* GaNd3O6 [Pnnm, no. 58]: ML-r²SCAN electron-polaron binding energy Eb 133 meV
* CsRb2HoP2O8 [P-3m1, no. 164]: ML-r²SCAN electron-polaron binding energy Eb 150 meV